These calculated values have been blurred a little, so none is exact.

Applied to substitutional Be on the Ge site at the GaAs/Ge(001) interface (incorporated dose: 1.55x10^14 at/cm2), approximate r2SCAN gives the energy of segregation from the germanium interior to the interface as -0.51 eV.
The approximate HSE06 value of the pair binding energy for neutral pair from neutral constituents (isolated defects minus complex) for niobium substituting for tungsten paired with a tungsten-site vacancy in 2H-WS2 is 0.0 eV.
The predicted conduction-band edge of In0.25Ga0.75As0.3125Sb0.6875 above that of InAs for InAs/In0.25Ga0.75As0.3125Sb0.6875 on AlP0.25Sb0.75(001), using approximate HSE06 + SOC, is 0.7 eV.
Next is N on O's site next to Ti on Ga's site in β-Ga2O3 (C2/m), where approximate HSE06 puts the E_c − ε(+1/0) at 3.21 eV.
What does approximate HSE06 give for the pair binding energy for Fermi energy at the conduction band edge (isolated defects minus complex) of a substitutional phosphorus dopant paired with a substitutional silicon dopant in diamond (C) (remark: the host may rearrange around P_C–Si_C(-3))? about -0.60 eV.
Within approximate r2SCAN, the migration barrier in all three dimensions for Ge_i migration in zinc-blende InP (q = +2) comes to 0.98 eV.
Going by approximate r2SCAN+rVV10 with HSE06 band edges, the valence-band edge of ZrNCl above that of WSi2N4 for a bilayer with WSi2N4 on top of ZrNCl (remark: this method failed a lab check: barrier for holes) should be -1.6 eV.
For iron substituting for gallium paired with oxygen substituting for nitrogen in wurtzite GaN (P63mc, no. 186), the approximate r2SCAN pair binding energy for (Fe_Ga–O_N)[+1] formed from Fe_Ga[0] + O_N[+1] (isolated defects minus complex) is 0.28 eV.
The table lists the approximate r2SCAN upper bound on the 3D migration barrier for Hf migration by the interstitial mechanism in GaN (P63mc, wurtzite, charge +4) (remark: In r2SCAN a form with the displaced host atom further from the guest, or the host further rearranged, lies up to 0.2 eV below the lowest compact form) as about 2.8 eV.
We report the approximate r2SCAN bulk-to-interface segregation energy ΔE_seg (Si0.5Ge0.5 bulk reference) for P in place of Ge or Si at the interface of Si0.5Ge0.5 on Si(111) (0.65×10¹⁴ per cm²) (remark: the alloy is an ordered stand-in) as about -0.1 eV.
Applied to In_i migration in fluorite-type CaF2 (q = +3) (remark: r2SCAN's barrier changed by -0.52 eV from the smaller supercell to the larger, so it may not be converged in the cell's size; In r2SCAN a form with the displaced host atom further from the guest, or the host further rearranged, lies up to 0.4 eV below the lowest compact form; The lowest form's or the saddle's largest moves, in the smaller cell and then in HSE06, add up to over 0.8 Å, so HSE06's value is less sure), approximate HSE06 gives the migration barrier in all three dimensions as about 1.90 eV.
The approximate HSE06 functional places the bulk-to-interface segregation energy ΔE_seg (GaAs bulk reference) for the Sc-on-Al or Sc-on-Ga substitutional defect at the interface of Al0.5Ga0.5As on (001) GaAs (incorporated dose: 1.56x10^14 at/cm2) at 0.0 eV.
Going by approximate r2SCAN, the conduction-band edge of In0.25Ga0.75As above that of GaAs for the In0.25Ga0.75As/GaAs(001) heterojunction should be about -0.17 eV.
We consider a bilayer with PbI2 on top of ZrNI (remark: this method failed a lab check: barrier for holes), for which the approximate r2SCAN+rVV10 with HSE06 band edges valence-band edge of ZrNI above that of PbI2 is 1.65 eV.
Note on Im-3m Nb(110) on Cm InGa3N4(010) [wurtzite (11-20)] (remark: this method failed a lab check: a barrier's change between two metals on one substrate): p-type Schottky barrier with approximate r2SCAN+rVV10 with HSE06 band edges is about 2.22 eV.
With the approximate HSE06 functional, the partitioning energy (bulk Ge minus bulk Si0.25Ge0.75) for As in place of Ge or Si at the interface of Ge on Si0.25Ge0.75(001) (1.59×10¹⁴ per cm²) (remark: the alloy is an ordered stand-in) works out to 0.04 eV.
